These calculated values have been blurred a little, so none is exact

CdTe in F-43m, C migration by the interstitial mechanism, zinc-blende, charge 0, unpaired electrons: 2 / approximate r2SCAN (remark: If the spin changes on the way, to 0 unpaired electrons, the barrier in r2SCAN could be as low as 0.78 eV; If the spin changes on the way, to 0 unpaired electrons, the barrier in HSE06 could be as low as 0.80 eV) / migration barrier for 3D diffusion 1.39 eV
c-In₂O₃, hafnium-for-indium substitution neighboring fluorine at an interstitial site / approximate HSE06 (remark: Hf_In–F_i can rearrange into a lower defect; F_i can rearrange into a lower defect) / E_bind for neutral pair from neutral constituents (positive = bound) 1.74 eV